# Learned estimates of DFT results for materials that may not exist (not calculations)

Nb4CuC2S in P-6m2 was studied in ML-r2SCAN meta-GGA, where its plasma frequency ωp equals 3.50 eV.

A neutral missing tellurium atom in Zr2NbSiTe7 in Fm-3m (Te-rich) was studied in ML-r2SCAN+rVV10, where its formation enthalpy equals 1.93 eV.

Within ML-HSE06 hybrid DFT, the (10-11) facet of AgBiSe2 (silver bismuth selenide) in R-3m (from the bulk band edges) is found to have an ionization potential (IP) of 4.90 eV.

Within ML-DFT (PBEsol), Zr2AuBe2 in P4/mbm is found to have an incompressibility of 142 GPa.

Within ML-HSE06 hybrid DFT, the strontium self-interstitial in Sr3Sc2O6 in I4/mmm (remark: further charges may be stable) is found to have a (+1/0) charge transition level above the VBM of 3.85 eV.

Within ML-r2SCAN meta-GGA, Zr4Ti4Al5Rh in P-6m2 is found to have a plasma frequency ωp of 2.05 eV.

Er4Ga3SnRu4 in C2 was studied in ML-r2SCAN meta-GGA, where its plasma frequency ωp equals 2.35 eV.

Within ML-optB86b-vdW, In2SiTe in I-42d is found to have an estimated electronic band gap of 0.31 eV.

Na2CdTiO4 in I-4m2 was studied in ML-HSE06 hybrid DFT, where its estimated electronic band gap equals 2.99 eV.

YAg(111) on top of RbH(100) was studied in ML-r2SCAN+rVV10 with HSE06 band edges (remark: this method failed a lab check), where its n-type Schottky barrier height equals 0.34 eV.

Within ML-r2SCAN meta-GGA, B in Al at 750 K is found to have a grain-boundary segregation free energy ΔG_seg of -0.77 eV.

Within ML-r2SCAN with HSE06 band edges, the CoSn2/InAs(110) interface (remark: this method failed a lab check) is found to have an n-type Schottky barrier height of -0.36 eV.